Estimated by a model fitted to DFT

Compound & Symmetry & System & Method & Result \\
\hline
Y3Al5O12 & Ia-3d & interstitial antimony diffusion, garnet, charge +3 & ML-r2SCAN & diffusion barrier 1.36 eV \\
orthorhombic Si2N2O & - & diffusing Zn interstitials in charge state +1 & estimated r2SCAN & migration barrier 0.46 eV \\
GaN & - & Zr on the Ga site paired with a Ga vacancy [-2], wurtzite & ML-predicted HSE06 & migration barrier 2.44 eV \\
orthorhombic YF3 & - & Pt interstitial [0] & ML-HSE06 & migration barrier 1.15 eV \\
BAs & F-43m & Ca interstitial with charge +2, zinc-blende & estimated r2SCAN & migration energy 2.02 eV \\
germanium & - & C_Ge bound to a nearest-neighbour Ge vacancy with charge +2 & ML-r2SCAN & migration barrier 2.11 eV \\
CaF2 & Fm-3m & vanadium migration by the interstitial mechanism, fluorite-type, charge +3 & estimated HSE & migration barrier 2.06 eV \\
3C-SiC & - & In_i(+3) & ML-estimated r2SCAN & migration barrier 3.19 eV \\
hafnon, HfSiO4 & - & Re interstitial with charge +3 & ML-r2SCAN & energy barrier for diffusion (excluding formation) 1.37 eV \\
Si & - & H substituting Si and migrating via a Si vacancy in the +1 charge state, diamond-cubic & ML-estimated r2SCAN & migration barrier 1.58 eV \\
Sc2O3 & Ia-3 & diffusing Cd interstitials [0], bixbyite & surrogate r2SCAN & hopping barrier for long-range diffusion 0.87 eV \\
Al2O3 & R-3c & interstitial As atoms with charge +1, corundum & ML-predicted HSE06 & hopping barrier for long-range diffusion 2.17 eV \\
zinc-blende ZnTe & - & Re_Zn with a neighbouring V_Zn in charge state -2 & surrogate HSE06 & migration energy 1.67 eV \\
AlAs & F-43m & vacancy-assisted Ga on As sites (with V_As), q = -1, zinc-blende & ML-predicted r2SCAN & migration barrier 2.64 eV \\
HfO2 & P21/c & mobile interstitial W with charge 0, monoclinic & ML-r2SCAN & kinetic barrier to long-range diffusion 2.86 eV \\
α-quartz SiO2 & - & I_O-V_O pair, q = +1 & estimated HSE06 & energy barrier for diffusion (excluding formation) 4.94 eV \\
Nb & Im-3m & Sr_Nb-V_Nb pair, bcc & ML-estimated r2SCAN & migration enthalpy 1.33 eV \\
TiO2 & P42/mnm & Co migration by the interstitial mechanism, rutile, charge +1 & ML-predicted HSE06 & energy barrier for diffusion (excluding formation) 0.89 eV \\
wurtzite AlN & - & Hf on interstitial sites with charge +4 & ML-predicted HSE06 & kinetic barrier to long-range diffusion 2.01 eV \\
CdTe & - & Ta on the Cd site paired with a Cd vacancy carrying total charge +1, zinc-blende & estimated r2SCAN & migration energy 1.52 eV \\
BeO & - & Sb in interstitial configuration in the +3 charge state, wurtzite & surrogate r2SCAN & migration barrier 2.57 eV \\
SnO2 & - & interstitial Sb in the -1 charge state, rutile & ML-r2SCAN & activation energy for migration 0.73 eV \\
ZnSe & F-43m & Be(Zn) diffusing via V(Zn), q = -2, zinc-blende & surrogate r2SCAN & rate-limiting migration barrier 1.5 eV \\
ZnS & F-43m & vacancy-mediated Mo diffusion, zinc-blende, on Zn's site, paired with a vacancy of Zn, charge 0 & ML-predicted HSE06 & diffusion barrier 1.81 eV \\
SnO & - & In(i) [+3], tetragonal & surrogate HSE06 & activation energy for migration 0.83 eV \\
HfZrO4 & - & Ca on interstitial sites in charge state +2, ordered ferroelectric & estimated r2SCAN & kinetic barrier to long-range diffusion 2.2 eV \\
C & Fd-3m & Cl substituting C and migrating via a C vacancy in charge state +1, diamond-cubic & surrogate r2SCAN & migration barrier 7.64 eV \\
Si3N4 & P63/m & germanium migration by the interstitial mechanism, β-phase, charge -2 & ML-predicted r2SCAN & migration enthalpy 0.48 eV \\
ZnO & P63mc & Ni migration by the interstitial mechanism, wurtzite, charge 0 & estimated r2SCAN & energy barrier for diffusion (excluding formation) 0.74 eV \\
GaSb & F-43m & interstitial Ti atoms in the 0 charge state, zinc-blende & ML-HSE06 & hopping barrier for long-range diffusion 1.07 eV \\
In2O3 & - & Re on the In site paired with a In vacancy carrying total charge -3, bixbyite & ML-estimated r2SCAN & migration barrier 2.74 eV \\
ZrO$_{2}$ & P2$_{1}$/c & vanadium interstitial migration, monoclinic, q=+2 & estimated HSE & migration barrier 2.65 eV \\